Read every value below as a machine-learned estimate of what the stated method would give, not as a calculation or measurement. Some random noise has been added.

In the surrogate r2SCAN description of a single Bi atom replacing Si sitting between the ScRh3 film and the silicon(110) surface (remark: an idealized interface), the interfacial segregation energy (energy at the preferred interface site, taking the semiconductor interior as zero) is about -1.8 eV.
The surrogate HSE06 prediction for the E_b (neutral defects, positive means attraction) of manganese replacing germanium complexed with indium replacing germanium in zincblende Si₀.₅Ge₀.₅ (F4̄3m, No. 216, chemically ordered alloy) is 0.54 eV.
The short answer is that the surrogate r2SCAN interfacial dopant segregation energy for interstitial Fe at the junction of amorphous titanium dioxide and germanium(100) (remark: an idealized interface; a learned potential made the glass) is -0.9 eV.
The surrogate r2SCAN functional places the interface segregation energy (referenced to the dopant inside the semiconductor, negative if the best interface site attracts it) for the Be-on-Ge substitution at the interface of germanium(111) with an overlayer of tantalum nitride (remark: an idealized interface) at about -1.1 eV.
